| crystal | space group | system | functional | remark | result |
|---|---|---|---|---|---|
| LaRb₃O₃ | No. 74 | strontium on the rubidium site (Sr_Rb) | ML-r2SCAN with HSE06 band edges | further charges may be stable | (0/1-) level relative to the valence band maximum 3.12 eV |
| K₂RbCsOBr₂ | No. 2 | - | ML-HSE06 hybrid DFT | - | estimated electronic band gap 2.30 eV |
| c-BN(001)/Pt₃Si interface | - | - | ML-r2SCAN meta-GGA | - | specific interfacial energy 3.88 J m-2 |
| KₓNa₁₋ₓNbO₃ (x = 0.5)/K₀.₅Ag₀.₅Ta₀.₂₅Nb₀.₇₅O₃ interface on a (001) SrZr₀.₂₅Sn₀.₇₅O₃ substrate | - | - | an ML model of a dielectric-dependent hybrid + SOC | this method failed a lab check | conduction band offset (second layer relative to the first layer) 0.04 eV |
| GaN with an a-Ti₀.₉Er₀.₁O₁.₉₅ overlayer | - | - | ML-r2SCAN with hybrid band edges | a learned potential made the glass; this method failed a lab check; 4f levels left out | conduction band discontinuity (insulator relative to the semiconductor) 0.65 eV |
| distrontium zinc disilicate | No. 102 | - | ML-TASK | - | estimated electronic band gap 6.08 eV |
| wurtzite-derived zinc titanium nitride | - | gallium on the titanium site (Ga_Ti) | an ML model of the study of a defect (r2SCAN, against HSE06's band edges) | further charges may be stable | ΔE_f of the defect at midgap under optimal growth conditions for its formation 0.62 eV |
| PtLiSi(001) | No. 129 | - | ML-r2SCAN meta-GGA | - | E_ads(H) from r2SCAN -0.22 eV |
| Hf₄LaAsS₅O₇ | No. 2 | - | ML-HSE06 hybrid DFT | - | estimated electronic band gap 2.16 eV |
| W3Al | P63/mmc | - | ML-r2SCAN+rVV10 | - | estimated electronic band gap 0.00 eV |
| Si/In0.3125Ga0.6875As on Si(110) | - | - | ML-HSE06 + SOC | this method failed a lab check | conduction band offset (second layer relative to the first layer) 0.04 eV |
| amorphous Ge₀.₃₉Sb₀.₃Se₀.₂₁Te₀.₁ | - | - | ML-r2SCAN+rVV10 | a learned potential made the glass | modulus of elasticity in tension 34.7 GPa |
| β-Ga₂O₃(2̄01)/WN interface | - | - | ML-r2SCAN meta-GGA | - | specific interfacial energy -1.16 J m-2 |
| Na2BeO2 | P21/c | - | ML-HSE06 hybrid DFT | - | high-frequency dielectric constant 2.44 |
| Zn0.625Mg0.375S0.9375Te0.0625/AlAs0.25Sb0.75 on AlSb(001) | - | - | ML-HSE06 + SOC | this method failed a lab check | conduction band offset (second layer relative to the first layer) 0.62 eV |
| monolayer Sb2Te3 on Ta(111) | - | - | ML-r2SCAN+rVV10 with HSE06 band edges | this method failed a lab check | barrier height Φ_Bn 0.02 eV |
| La3Zn2Ag3 | P63/mcm | - | ML-r2SCAN meta-GGA | - | estimated electronic band gap 0.00 eV |
| lithium indium disulfide | No. 33 | fluorine interstitial defect (Fᵢ), optimal growth conditions for forming the defect | ML-r2SCAN with HSE06 band edges | further charges may be stable | defect formation energy with E_F halfway between the VBM and CBM 1.38 eV |
| In₂AgY₂ | No. 8 | - | ML-r2SCAN meta-GGA | - | orientation-averaged linear expansion coefficient α(300 K) 13.5 ×10⁻⁶ K⁻¹ |
| Ga₂LiF₆ | No. 136 | - | ML-HSE06 hybrid DFT | - | estimated electronic band gap 0.00 eV |
| ordered Ga₀.₁₂₅Al₀.₈₇₅P | No. 216 | - | ML-r2SCAN+rVV10 | - | isotopically pure average lattice thermal conductivity at 300 K (r2SCAN, BTE) 54 W m-1 K-1 |
| Zn4Se3S | I-42m | (102) surface | ML-r2SCAN+rVV10 | - | E_vac − E_VBM 6.06 eV |
| largely disordered HfNi gate electrode on a-Al₂O₃, interfacial oxygen 4.5 nm⁻² | - | - | ML-r2SCAN meta-GGA | a learned potential made the glass | W_sep (unrelaxed) 3.63 J m-2 |
| amorphous Ge₀.₃₅Sb₀.₃₃Te₀.₃₂ | - | - | ML-HSE06 hybrid DFT | a learned potential made the glass | estimated electronic band gap ignoring tail states 1.19 eV |